At the ML-r2SCAN+rVV10 level, amorphous Ta72B17Mg11 oxide (remark: a learned potential made the glass) shows a formation energy of -2.9 eV/atom.